ML-hybrid DFT (HSE06) predicts that a manganese-on-magnesium substitution (Mn_Mg) in MgCdSe2 (P3m1, No. 156) (remark: further charges may be stable) has a (+1/0) donor level above the valence band of 0.01 eV. ML-hybrid DFT (HSE06) predicts that hydrogen in an interstitial position (H_i) in Ca2BiVO6 (Cmc21, No. 36) (remark: further charges may be stable) has a (+1/0) donor level above the valence band of 2.73 eV. ML-hybrid DFT (HSE06) predicts that a tungsten-on-tantalum substitution (W_Ta) in Sr2GaTaO6 (I4/m, No. 87) (remark: further charges may be stable) has a (+1/0) donor level above the valence band of 3.84 eV. ML-hybrid DFT (HSE06) predicts that a chromium-on-hafnium substitution (Cr_Hf) in Tl2HfSe3 (P21/m, No. 11) (remark: further charges may be stable) has a (+1/0) donor level above the valence band of 0.01 eV. ML-hybrid DFT (HSE06) predicts that a strontium-on-silver substitution (Sr_Ag) in AgTaO3 (R-3c, No. 167) (remark: further charges may be stable) has a (+1/0) donor level above the valence band of 3.41 eV. ML-hybrid DFT (HSE06) gives Br on Se's site in ZrSe3 (P21/m) (remark: further charges may be stable) a (+1/0) donor level above the valence band of 1.01 eV. ML-r2SCAN with HSE06 band edges predicts that a carbon-on-oxygen substitution (C_O) in Y2Mo4O15 (P21/c, No. 14) (remark: further charges may be stable) has a (+1/0) donor level above the valence band of 3.40 eV. ML-r2SCAN+rVV10 with HSE06 band edges gives an oxygen-on-sulfur substitution (O_S) in SrPb5S6 (C2/m, No. 12) (remark: further charges may be stable) a (+1/0) donor level above the valence band of 0.01 eV. ML-r2SCAN with HSE06 band edges predicts that antisite tungsten on the hafnium sublattice (W_Hf) in Zn16Hf7WO32 (C2/m, No. 12) (remark: further charges may be stable) has a (+1/0) donor level above the valence band of 1.32 eV. ML-r2SCAN with HSE06 band edges predicts that a fluorine-on-oxygen substitution (F_O) in Ti4Ni5O13 (P63mc, No. 186) (remark: further charges may be stable) has a (+1/0) donor level above the valence band of 3.02 eV. ML-DD-RSH-CAM predicts that Se on Ag's site in Ag18Bi5WSe18 (P1) (remark: further charges may be stable) has a (+1/0) donor level above the valence band of 0.46 eV. ML-hybrid DFT (HSE06) predicts that a nitrogen-on-oxygen substitution (N_O) in KCaGd3Y2O5Cl6 (P31m, No. 157) (remark: further charges may be stable) has a (+1/0) donor level above the valence band of 0.08 eV. ML-r2SCAN with HSE06 band edges gives a silicon-on-arsenic substitution (Si_As) in MgAs2 (I4122, No. 98) (remark: further charges may be stable) a (+1/0) donor level above the valence band of 0.42 eV. ML-hybrid DFT (HSE06) predicts that Cu on Np's site in Ba3NpHf2O9 (P-3m1) (remark: further charges may be stable) has a (+1/0) donor level above the valence band of 0.31 eV. ML-DD-RSH-CAM predicts that S on Se's site in Bi2Se3 (R-3m) (remark: further charges may be stable) has a (+1/0) donor level above the valence band of 0.01 eV. ML-r2SCAN with HSE06 band edges predicts that hydrogen in an interstitial position (H_i) in Y2P4O13 (C2/c, No. 15) (remark: further charges may be stable) has a (+1/0) donor level above the valence band of 4.42 eV. ML-hybrid DFT (HSE06) predicts that a thulium-on-zinc substitution (Tm_Zn) in MgZn3O4 (Cm, No. 8) (remark: further charges may be stable; 4f levels left out) has a (+1/0) donor level above the valence band of 3.04 eV. ML-r2SCAN with HSE06 band edges predicts that antisite nitrogen on the indium sublattice (N_In) in In3AlN4 (P-43m, No. 215) (remark: further charges may be stable) has a (+1/0) donor level above the valence band of 1.28 eV. ML-DD-RSH-CAM gives a magnesium-on-scandium substitution (Mg_Sc) in Sc2AlN3 (Cmc21, No. 36) (remark: further charges may be stable) a (+1/0) donor level above the valence band of 0.19 eV. ML-hybrid DFT (HSE06) gives a calcium-on-barium substitution (Ca_Ba) in BaMoO4 (I41/a, No. 88) (remark: further charges may be stable) a (+1/0) donor level above the valence band of 0.82 eV. ML-r2SCAN with HSE06 band edges predicts that a beryllium-on-boron substitution (Be_B) in B5As3Se3 (Pmm2, No. 25) (remark: further charges may be stable) has a (+1/0) donor level above the valence band of 0.01 eV. ML-r2SCAN with HSE06 band edges predicts that a vacancy on the oxygen sublattice (V_O) in MnAlFePt2O9 (R3m, No. 160) (remark: further charges may be stable) has a (+1/0) donor level above the valence band of 0.92 eV. ML-DD-RSH-CAM predicts that Sb on Te's site in Ge4TeSe3 (R3m) (remark: further charges may be stable) has a (+1/0) donor level above the valence band of 0.01 eV. ML-r2SCAN with HSE06 band edges gives La on Ba's site in Ba2ZnN2 (I4/mmm) (remark: further charges may be stable) a (+1/0) donor level above the valence band of 1.26 eV.